# A fitted model's guesses for materials that may not exist (not first-principles results)

We ran ML-r2SCAN+rVV10 on fcc Ni(111) grown on rhombohedral Bi(0001) (remark: this method failed a lab check) and found that its work of separation is 1.62 J/m².

We ran ML-r2SCAN+rVV10 on cubic SrF<sub>2</sub>(111) grown on hexagonal AlN(10-10) (remark: this method failed a lab check) and found that its work of separation is 1.38 J/m².

When cubic RbCl(110) grown on rhombohedral RbErS<sub>2</sub>(10-11) is calculated with ML-r2SCAN+rVV10 (remark: this method failed a lab check), the work of separation is 0.36 J/m².

When Cmce CoGe2(201) on Pm-3m VRh3(100) is calculated with ML-r2SCAN+rVV10 (remark: this method failed a lab check), the work of separation is 4.18 J/m².

We ran ML-r2SCAN+rVV10 on fcc Al(100) grown on tetragonal Ba<sub>4</sub>Sb<sub>2</sub>O(101) (remark: this method failed a lab check) and found that its work of separation is 0.90 J/m².

We ran ML-r2SCAN+rVV10 on P63/mmc Ti2AlC(0001) on Fm-3m Pb(100) (remark: this method failed a lab check) and found that its work of separation is 2.86 J/m².

We ran ML-r2SCAN+rVV10 on rhombohedral Al<sub>2</sub>O<sub>3</sub>(01-12) grown on tetragonal TiAlN<sub>2</sub>(001) [rock salt (100)] (remark: this method failed a lab check) and found that its work of separation is 2.76 J/m².

When tetragonal FePt(001) grown on cubic K<sub>2</sub>Pt(110), fit 3 is calculated with ML-r2SCAN+rVV10 (remark: this method failed a lab check), the work of separation is 1.99 J/m².

When trigonal Ag<sub>2</sub>F(10-10) grown on trigonal SrMg<sub>2</sub>Bi<sub>2</sub>(0001) is calculated with ML-r2SCAN+rVV10 (remark: this method failed a lab check), the work of separation is 1.90 J/m².

When orthorhombic Co<sub>2</sub>Si(101) grown on orthorhombic Ca<sub>2</sub>Si(100) is calculated with ML-r2SCAN+rVV10 (remark: this method failed a lab check), the work of separation is 2.31 J/m².

We ran ML-r2SCAN+rVV10 on cubic Nb<sub>3</sub>Pt(100) grown on monoclinic ZnAs<sub>2</sub>(100) (remark: this method failed a lab check) and found that its work of separation is 2.62 J/m².

When β′-NbRu(110) grown on L12 ThRh<sub>3</sub>(111) is calculated with ML-r2SCAN+rVV10 (remark: this method failed a lab check), the work of separation is 4.50 J/m².

When Ia-3 Dy2O3(110) on Cmc21 Rb2S3(100) is calculated with ML-r2SCAN+rVV10 (remark: this method failed a lab check), the work of separation is 0.58 J/m².

When monoclinic TaSe<sub>3</sub>(10-1) grown on tetragonal CuAu(110) is calculated with ML-r2SCAN+rVV10 (remark: this method failed a lab check), the work of separation is 0.87 J/m².

When Fm-3m CaSe(100) on P3221 SiO2(10-10) is calculated with ML-r2SCAN+rVV10 (remark: this method failed a lab check), the work of separation is 1.50 J/m².

We ran ML-r2SCAN+rVV10 on rhombohedral Sr<sub>2</sub>NBr(10-14) grown on tetragonal AgAlSe<sub>2</sub>(110) (remark: this method failed a lab check) and found that its work of separation is 0.85 J/m².

We ran ML-r2SCAN+rVV10 on rhombohedral CrGeTe<sub>3</sub>(0001) grown on trigonal SrMg<sub>2</sub>Bi<sub>2</sub>(0001) (remark: this method failed a lab check) and found that its work of separation is 0.43 J/m².

When Cmc21 MoP2(010) on R-3m Sr3V2O8(01-12) is calculated with ML-r2SCAN+rVV10 (remark: this method failed a lab check), the work of separation is 0.76 J/m².

When monoclinic LuNbO<sub>4</sub>(110) grown on cubic ScAs(100) is calculated with ML-r2SCAN+rVV10 (remark: this method failed a lab check), the work of separation is 0.97 J/m².

When fcc Au(111) grown on M'-GdTaO<sub>4</sub>(001) is calculated with ML-r2SCAN+rVV10 (remark: this method failed a lab check), the work of separation is 0.64 J/m².

When cubic Y<sub>2</sub>O<sub>3</sub>(110) grown on trigonal MgO<sub>2</sub>H<sub>2</sub>(0001) is calculated with ML-r2SCAN+rVV10 (remark: this method failed a lab check), the work of separation is 1.01 J/m².

We ran ML-r2SCAN+rVV10 on Pnma SrGd2O4(001) on Cmcm BaCu4S3(011) (remark: this method failed a lab check) and found that its work of separation is 1.00 J/m².

When P42/mnm V8N(210) on P42/mnm SnO2(110) is calculated with ML-r2SCAN+rVV10 (remark: this method failed a lab check), the work of separation is 3.87 J/m².

When orthorhombic Cu<sub>2</sub>GeTe<sub>3</sub>(101) grown on cubic GaP(110) is calculated with ML-r2SCAN+rVV10 (remark: this method failed a lab check), the work of separation is 0.91 J/m².